Task: estimate the ML-r2SCAN+rVV10 with HSE06 band edges result for the trigonal MgBr2(0001)/trigonal La2O3(01-11) heterojunction.
Answer: valence offset (film less substrate) -2.08 eV

Q: What does an ML model of a dielectric-dependent hybrid + SOC give for the β-Ga1.75In0.25O3/β-Ga1.25Al0.75O3 heterojunction, coherently strained to (010)-oriented β-Al0.75Ga1.25S3 (remark: this method failed a lab check)?
A: The electron barrier from the first layer into the second is 1.04 eV.

Q: What does ML-DFT-r2SCAN give for a single In ↔ Sn site swap in In2SnSe (space group R3m) (charge: 0)?
A: The energy to exchange two nearby atoms is 0.11 eV.

Task: estimate the ML-DFT-r2SCAN result for LiRhGeO4 (space group R-3).
Answer: mean electron effective mass 2.39 electron masses

Q: What does ML-r2SCAN+rVV10 with HSE06 band edges give for the tetragonal ZrO2(100)/half-Heusler LiAlSi(100) heterojunction?
A: The valence offset (film less substrate) is -4.69 eV.

Q: What does ML-DFT-r2SCAN give for a dilute Si solute in Pd (space group Fm-3m)?
A: The heat of solution from its element is -1.83 eV.

Task: estimate the ML model of a dielectric-dependent hybrid + SOC result for NaTaO3/K0.5Ag0.5NbO3 on KTaO3(001) (remark: this method failed a lab check).
Answer: hole barrier from the first layer into the second -0.48 eV

Task: estimate the ML-r2SCAN with HSE06 band edges result for Zr on Y's site in Y2Mo4O15 (space group P21/c) (remark: further charges may be stable).
Answer: transition level above valence band (+1/0) 3.82 eV

Q: What does ML-DFT-HSE06 give for Hg30SnTe32 (space group Amm2)?
A: The estimated band gap is 0.22 eV.

Task: estimate the ML-r2SCAN with HSE06 band edges result for ErPt2 in contact with 6H-SiC(0001) (remark: this method failed a lab check; 4f levels left out).
Answer: electron barrier 1.42 eV

Q: What does ML-r2SCAN+rVV10 give for AuBi3 (space group R-3m)?
A: The estimated band gap is 0.00 eV.

Task: estimate the ML-r2SCAN+rVV10 result for Cu(111) on NiGe(210) (MnP structure) (remark: this method failed a lab check).
Answer: work of separation 2.58 J/m²

Task: estimate the ML-DFT-HSE06 result for NaWO2(AsO4) (space group Pna21).
Answer: estimated band gap 4.39 eV

Task: estimate the ML-r2SCAN+rVV10 with HSE06 band edges result for the cubic ZrO2(111)/tetragonal ZrO2(101) heterojunction.
Answer: valence offset (film less substrate) 0.41 eV

Q: What does ML-DFT-r2SCAN give for HfPd3 on InAlAs2(001)?
A: The interface energy is 1.11 J/m².

Task: estimate the ML-r2SCAN+rVV10 result for C5H6AgClO3 (space group P21/c).
Answer: mean electron effective mass 3.4 electron masses

Q: What does ML-DFT-r2SCAN give for RbNbTa2O8 (space group Pnma)?
A: The hole mass is 6.8 m_e.

Q: What does ML-r2SCAN+rVV10 with HSE06 band edges give for Sn vacancy in CsSn2Br5 (space group I4/mcm) (remark: further charges may be stable)?
A: The transition level above valence band (0/-1) is 0.87 eV.

Task: estimate the ML-r2SCAN+rVV10 result for P4/mmm FeNi(101) on P4/mmm BaNb4O6(001) (remark: this method failed a lab check).
Answer: work of separation 1.88 J/m²

Task: estimate the ML-r2SCAN with hybrid band edges result for amorphous N0.6P0.4O1.9 on monolayer WSe2 (remark: a learned potential made the glass; this method failed a lab check).
Answer: electron barrier 0.77 eV

Q: What does ML-r2SCAN+rVV10 give for NaLi5Mo2Te3S4 (space group P312)?
A: The shear modulus is 18.8 GPa.

Q: What does ML-DFT (LDA) give for GaNiSi4 (space group P4/mmm)?
A: The bulk modulus is 130 GPa.

Q: What does ML-r2SCAN+D3 give for amorphous Si13Ge3Te65As19 (remark: a learned potential made the glass)?
A: The formation energy is 0.06 eV/atom.

Task: estimate the ML-DFT-HSE06 result for a Te-on-K antisite defect in KSbTeO6 (space group P-6c2) (remark: further charges may be stable).
Answer: transition level above valence band (0/-1) 3.60 eV

Task: estimate the ML-r2SCAN+rVV10 result for a neutral O vacancy in C13H6CrO5 (space group P-1) (O-rich).
Answer: formation energy 4.19 eV

Q: What does ML-r2SCAN+rVV10 with HSE06 band edges give for P63/mmc Ti3Al(0001) on Fm-3m CaSe(100), fit 2 (remark: this method failed a lab check)?
A: The electron barrier is 0.26 eV.

Q: What does ML-DFT-r2SCAN give for amorphous Si94W6 oxynitride with 20% N (remark: a learned potential made the glass)?
A: The static dielectric constant is 4.99.

Task: estimate the ML-DFT-PBEsol result for Ag2CuSnS4 (space group I-4).
Answer: bulk modulus 68 GPa

Q: What does ML-DFT-r2SCAN give for a dilute Pt solute in Zr (space group P6/mmm)?
A: The heat of solution from its element is -1.36 eV.

Q: What does ML-r2SCAN+rVV10 give for Sc6SbS5 (space group C2/m)?
A: The formation energy is -1.94 eV per atom.

Q: What does ML-r2SCAN+rVV10 with HSE06 band edges give for Ga(010) on In2O3(0001) (corundum structure)?
A: The electron barrier is -0.58 eV.

Q: What does ML-DFT-HSE06 give for Li on Zn's site in ZnSnP2 (space group I-42d) (remark: further charges may be stable)?
A: The transition level above valence band (+1/0) is 0.01 eV.